ML estimates for known or invented materials (not first-principles results).

Formula & Functional & Remark & Result \\
\hline
Si₀.₂As₀.₁₂Te₀.₀₆Se₀.₆₂ glass & ML-HSE06 hybrid DFT & a learned potential made the glass & estimated gap without tail states 2.51 eV \\
Mg₀.₅₁Al₀.₃₁Si₀.₁₅Sc₀.₀₃O₁.₃₂ glass & ML-r2SCAN meta-GGA & a learned potential made the glass & estimated gap with tail states 3.90 eV \\
amorphous Si88La12 oxynitride with 17% N & ML-HSE06 hybrid DFT & a learned potential made the glass & estimated gap with tail states 4.76 eV \\
Si₀.₁₆Te₀.₂₉Se₀.₂₈S₀.₂₇ glass & ML-r2SCAN+D3 & a learned potential made the glass & estimated gap without tail states 1.45 eV \\
amorphous Si86Ag8Mg6 oxynitride with 8% N & ML-r2SCAN meta-GGA & a learned potential made the glass & estimated gap with tail states 3.60 eV \\
amorphous Ge46S12Ga42 & ML-HSE06 hybrid DFT & a learned potential made the glass & estimated gap without tail states 1.77 eV \\
silicon zirconium oxynitride glass (Zr/(Si+Zr) = 0.04, N/(N+O) = 0.25) & ML-HSE06 hybrid DFT & a learned potential made the glass & estimated gap with tail states 4.11 eV \\
Y₀.₃₇Mg₀.₃₂Si₀.₁₆Al₀.₁₅O₁.₄₂ glass & ML-HSE06 hybrid DFT & a learned potential made the glass & estimated gap with tail states 5.16 eV \\
Si₀.₆₃Ta₀.₃₇O₂.₁₈₅ glass & ML-HSE06 hybrid DFT & a learned potential made the glass & estimated gap with tail states 5.23 eV \\
silicon yttrium aluminum oxynitride glass (Y/(Si+Y+Al) = 0.16, Al/(Si+Y+Al) = 0.08, N/(N+O) = 0.3) & ML-r2SCAN meta-GGA & a learned potential made the glass & estimated gap with tail states 3.65 eV \\
La₀.₄₁Al₀.₃₆Ta₀.₂₃O₁.₇₃ glass & ML-r2SCAN meta-GGA & a learned potential made the glass & estimated gap with tail states 4.18 eV \\
Ge₀.₁₃As₀.₂₃Sb₀.₂Te₀.₂₄Se₀.₂ glass & ML-r2SCAN+D3 & a learned potential made the glass & estimated gap without tail states 1.16 eV \\